Estimates from a network trained on simulations (not simulated directly):

compound, symmetry, system, functional, remark, result
BaYGa, Pmma, -, ML-DFT-PBEsol, -, room-temperature resistivity 142 uOhm cm
a-Sr₀.₂₆P₀.₄₉N₀.₂₅ (2.727 g/cc), -, -, ML-r2SCAN+rVV10, a learned potential made the glass, formation energy per atom -0.81 eV atom⁻¹
HfMoO₅, C2/c, -, ML-hybrid DFT (HSE06), -, estimated bandgap 3.61 eV
MoBr2F, C2/c, (100) surface, ML-r2SCAN+U, -, γ_surf 0.14 J/m^2
K₂PdTe₃O₁₂, P3m1, -, ML-DFT (r2SCAN), -, formation energy per atom -1.13 eV atom⁻¹
CuAu (101)–magnesium fluoride (110) interface, -, -, ML-r2SCAN+rVV10 with HSE06 band edges, -, E_c − E_F at the interface 3.19 eV
film of cubic nickel monoaluminide (110) on chalcopyrite magnesium germanium arsenide (101), -, -, ML-r2SCAN+rVV10 with HSE06 band edges, this method failed a lab check, E_c − E_F at the interface 0.84 eV
CaGeN₂, P2₁2₁2₁, antisite Ge on the N sublattice (GeN), ML-DD-RSH-CAM, further charges may be stable, (0/−1) CTL above the VBM 2.60 eV